Surrogate-model predictions for real and hypothetical materials.

Crystal; Space group; Case; Theory; Remark; Result
monoclinic ordered Y₃ScAg₄Te₄.₅Se₁.₅S₂; C2, No. 5; vacant silver site; ML-DD-RSH-CAM; further charges may be stable; charge-state transition level (0/-1) referenced to the VBM 0.0 eV
monoclinic PbSe₂O₅ (lead diselenite); P2₁/c, No. 14; -; ML-HSE06; -; optical dielectric constant 3.8
hexagonal NdVB₄; P6/mmm, No. 191; -; ML-r²SCAN; -; incompressibility 207 GPa
cubic Pt₃Ag₇; Im3̄m, No. 229; -; ML-r²SCAN; -; incompressibility 143 GPa
Sc2CoSn2; I41/amd; -; ML-r²SCAN; -; formation energy from the elements -0.5 eV/atom
P2O5; P21/c; -; ML-r2SCAN+rVV10; without LO-TO splitting; maximum zone-center phonon frequency (no LO-TO splitting) 1431 cm^-1
hexagonal Mo₃Ga₂Sb₂(0001) slab; P6̄m2, No. 187; -; ML-r²SCAN; -; surface energy 0.8 J/m2
P4/nmm HfSiS(001) on P21 HfZrO4(001) [ferroelectric hafnia (100)]; -; -; ML-r2SCAN+rVV10 with HSE06 band edges; this method failed a lab check; barrier height ΦBn 1.7 eV
rhombohedral CaSi(BO₃)₂; R3̄, No. 148; lanthanum atom occupying a calcium lattice site; ML-r2SCAN with HSE06 band edges; further charges may be stable; charge-state transition level (+1/0) referenced to the VBM 6.7 eV
BaSO4; Pnma; Y on Ba's site; ML-r2SCAN with HSE06 band edges; further charges may be stable; charge-state transition level (0/-1) referenced to the VBM 5.4 eV
B-ended aluminium diboride-structured TaB₂(0001)/TiN(001) interface; -; -; ML-r2SCAN+rVV10; this method failed a lab check; W_sep 2.1 J/m2
rhombohedral Sr₃Ag₂; R3̄, No. 148; -; ML-r²SCAN; -; plasma frequency 2.4 eV